| compound | method | remark | work of separation per unit area [J/m²] |
|---|---|---|---|
| tetragonal AgLaOS (001) covered by trigonal SrMg2Sb2 (0001) | ML-r2SCAN+rVV10 | this method failed a lab check | 1.52 |
| P63/mmc C(0001) on Cmcm SrSn(010) | ML-r2SCAN+rVV10 | this method failed a lab check | 0.68 |
| cubic Gd3Ga5O12 (110) covered by half-Heusler LiZnN (110) | ML-r2SCAN+rVV10 | this method failed a lab check | 2.30 |
| Pbcn Rh2S3(100) on Pnma LaBO3(100), fit 2 | ML-r2SCAN+rVV10 | this method failed a lab check | 1.03 |
| hexagonal MoTe2 (0001) covered by cubic YSb (100) | ML-r2SCAN+rVV10 | this method failed a lab check | 0.38 |
| tetragonal AcOBr (001) covered by fcc Cu (100) | ML-r2SCAN+rVV10 | this method failed a lab check | 0.47 |
| trigonal SrMg2N2 (0001) covered by tetragonal GeO2 (110) | ML-r2SCAN+rVV10 | this method failed a lab check | 1.16 |
| α-SrTa2O6 (100) covered by trigonal Ti6O (0001) | ML-r2SCAN+rVV10 | this method failed a lab check | 2.33 |
| fluorite-type HgF2 (111) covered by orthorhombic CrB (111) | ML-r2SCAN+rVV10 | this method failed a lab check | 1.94 |
| orthorhombic FeAl3Si2 (001) covered by tetragonal VNi3 (001) | ML-r2SCAN+rVV10 | this method failed a lab check | 4.70 |
| cubic NaCl (100) covered by tetragonal MoSi2 (101) | ML-r2SCAN+rVV10 | this method failed a lab check | 0.25 |
| γ-AgI (110) covered by orthorhombic SiS2 (110) | ML-r2SCAN+rVV10 | this method failed a lab check | 0.12 |
| C15 YNi2 (111) covered by orthorhombic ScGe (010) | ML-r2SCAN+rVV10 | this method failed a lab check | 2.67 |
| cubic V3Sb (110) covered by orthorhombic BaAg2 (011) | ML-r2SCAN+rVV10 | this method failed a lab check | 2.10 |
| Im-3m V(100) on Pm-3m BaSnO3(100), fit 2 | ML-r2SCAN+rVV10 | this method failed a lab check | 4.05 |
| monoclinic TaON (100) covered by cubic SrCl2 (111) | ML-r2SCAN+rVV10 | this method failed a lab check | 0.69 |
| orthorhombic Ag3PS4 (010) covered by perovskite NdScO3 (001) | ML-r2SCAN+rVV10 | this method failed a lab check | 0.82 |
| cubic GeTe (100) covered by fluorite-type PtIn2 (111) | ML-r2SCAN+rVV10 | this method failed a lab check | 0.88 |
| trigonal CaMg2N2 (0001) covered by rhombohedral NaErS2 (10-11) | ML-r2SCAN+rVV10 | this method failed a lab check | 0.55 |
| R-3m MgCN2(01-12) on R-3 CaPtF6(01-12) | ML-r2SCAN+rVV10 | this method failed a lab check | 0.59 |
| CrB-type NiB (010) covered by monoclinic Zn3Mo2O9 (101) | ML-r2SCAN+rVV10 | this method failed a lab check | 0.92 |
| chalcopyrite AgAlTe2 (110) covered by TaN (11-20) (P-62m) | ML-r2SCAN+rVV10 | this method failed a lab check | 0.71 |
| half-Heusler HoNiSb (110) covered by tetragonal WB (112) | ML-r2SCAN+rVV10 | this method failed a lab check | 2.71 |
| P4/mmm MnGa(001) on I-42d CuGaS2(101) | ML-r2SCAN+rVV10 | this method failed a lab check | 1.91 |
| monoclinic TiO (20-1) covered by cubic TaC (100) | ML-r2SCAN+rVV10 | this method failed a lab check | 2.56 |
| trigonal CaMg2Bi2 (0001) covered by tetragonal Nb4O5 (201) | ML-r2SCAN+rVV10 | this method failed a lab check | 1.33 |
| tetragonal Ni3P (110) covered by hexagonal Ru7B3 (11-20) | ML-r2SCAN+rVV10 | this method failed a lab check | 3.89 |
| orthorhombic InPO4 (001) covered by cubic InP (100) | ML-r2SCAN+rVV10 | this method failed a lab check | 1.66 |
| rhombohedral LaSb5O12 (10-14) covered by rhombohedral MgPdF6 (01-12) | ML-r2SCAN+rVV10 | this method failed a lab check | 0.66 |
| pyrite-type PtAs2 (100) covered by orthorhombic LaRh (010) | ML-r2SCAN+rVV10 | this method failed a lab check | 2.22 |
| P212121 ZnO2H2(001) on Fm-3m HfO2(111) | ML-r2SCAN+rVV10 | this method failed a lab check | 1.53 |
| hexagonal MoTe2 (0001) covered by hexagonal NiAs (10-10), fit 2 | ML-r2SCAN+rVV10 | this method failed a lab check | 0.37 |